Learned estimates of DFT results for real and hypothetical materials (not first-principles results).

[ML-r2SCAN and HSE06] H31C27ClO4 [P21]: static dielectric constant = 3.62
[ML-PBEsol+U] Gd2MgO4 [P63/mmc]: static dielectric constant = 17.3